Q: What does ML-DFT-r2SCAN give for the Sn_Nb + Nb_Sn antisite pair in Nb14ZnNiSn7Au13 in Cm, No. 8 (charge: 0)?
A: The energy to exchange two nearby atoms is 1.1 eV.

Task: estimate the ML-DFT-r2SCAN result for the Mg_Nb + Nb_Mg antisite pair in Mg3Nb2O8 in Cmce, No. 64 (charge: 0).
Answer: energy to exchange two nearby atoms 3.8 eV

Task: estimate the ML-DFT-r2SCAN result for Ge and Hf on each other's sites in Hf3Ge in P63/mmc (charge: 0).
Answer: energy to exchange two nearby atoms 2.2 eV

Task: estimate the ML-DFT-r2SCAN result for the Al_Zn + Zn_Al antisite pair in SrPd2ZnAl in I-4m2, No. 119 (charge: 0).
Answer: energy to exchange two nearby atoms -0.1 eV

Q: What does ML-DFT-r2SCAN give for the Cu_In + In_Cu antisite pair in Cu2HfIn in Fm-3m, No. 225 (charge: 0)?
A: The energy to exchange two nearby atoms is 1.5 eV.

Task: estimate the ML-DFT-r2SCAN result for the Sc_Ag + Ag_Sc antisite pair in ScAg12 in I4/mmm, No. 139 (charge: 0).
Answer: energy to exchange two nearby atoms 0.8 eV

Task: estimate the ML-DFT-r2SCAN result for the Al_In + In_Al antisite pair in ordered In0.5Al1.5O3 in Cm, No. 8 (charge: 0).
Answer: energy to exchange two nearby atoms 0.2 eV

Q: What does ML-DFT-r2SCAN give for the Si_Zn + Zn_Si antisite pair in Ti2Si9Zn in P4/mmm, No. 123 (charge: 0)?
A: The energy to exchange two nearby atoms is 0.0 eV.

Q: What does ML-DFT-r2SCAN give for Si and Ti on each other's sites in MgTi24Si8O7 in P-42m (charge: 0)?
A: The energy to exchange two nearby atoms is 2.3 eV.

Task: estimate the ML-DFT-r2SCAN result for the Cd_Sn + Sn_Cd antisite pair in orthorhombic Cd2SnO4 (charge: 0).
Answer: energy to exchange two nearby atoms 1.3 eV

Q: What does ML-DFT-r2SCAN give for the H_C + C_H antisite pair in C4H11NO3S in C2, No. 5 (charge: 0)?
A: The energy to exchange two nearby atoms is 0.7 eV.

Task: estimate the ML-DFT-r2SCAN result for the Zn_Mn + Mn_Zn antisite pair in Zn5MnRh6 in Cmmm, No. 65 (charge: 0).
Answer: energy to exchange two nearby atoms 0.1 eV

Task: estimate the ML-DFT-r2SCAN result for Pb and Ti on each other's sites in PbTiO3 in P4mm (charge: 0).
Answer: energy to exchange two nearby atoms 2.3 eV

Q: What does ML-r²SCAN+rVV10 give for the N_S + S_N antisite pair in Ca5S5N3O2 in Pnma, No. 62 (charge: 0)?
A: The energy to exchange two nearby atoms is 2.3 eV.

Q: What does ML-r²SCAN+rVV10 give for Pd and Sc on each other's sites in Sc2PdSe7 in C2/m (charge: 0)?
A: The energy to exchange two nearby atoms is 1.1 eV.

Q: What does ML-DFT-r2SCAN give for the Rb_Te + Te_Rb antisite pair in RbTe2O6 in C2/m, No. 12 (charge: 0)?
A: The energy to exchange two nearby atoms is 4.1 eV.

Task: estimate the ML-r²SCAN+rVV10 result for Sb and S on each other's sites in Sb2S2Se in R-3m (charge: 0).
Answer: energy to exchange two nearby atoms 2.0 eV

Q: What does ML-r²SCAN+rVV10 give for the Cd_Te + Te_Cd antisite pair in CdTe in C2/m, No. 12 (charge: 0)?
A: The energy to exchange two nearby atoms is 3.2 eV.

Q: What does ML-DFT-r2SCAN give for the Rb_Ta + Ta_Rb antisite pair in RbTaTeO6 in P-31c, No. 163 (charge: 0)?
A: The energy to exchange two nearby atoms is 5.9 eV.

Q: What does ML-r²SCAN+rVV10 give for Cl and O on each other's sites in Tl4(CO3)Cl6·H2O in P21/m (charge: 0)?
A: The energy to exchange two nearby atoms is 2.1 eV.

Q: What does ML-DFT-r2SCAN give for the Nb_Fe + Fe_Nb antisite pair in Fe3Nb2Ge in P63/mmc, No. 194 (charge: 0)?
A: The energy to exchange two nearby atoms is 1.0 eV.

Task: estimate the ML-DFT-r2SCAN result for the Pb_Au + Au_Pb antisite pair in K3Au5Pb in Imma, No. 74 (charge: 0).
Answer: energy to exchange two nearby atoms 0.6 eV

Q: What does ML-DFT-r2SCAN give for Ge and Hf on each other's sites in Hf2VGe2 in P4/mbm (charge: 0)?
A: The energy to exchange two nearby atoms is 4.6 eV.

Task: estimate the ML-DFT-r2SCAN result for the Cu_Ti + Ti_Cu antisite pair in Ti2Cu3Si6Pt3 in P63mc, No. 186 (charge: 0).
Answer: energy to exchange two nearby atoms 1.1 eV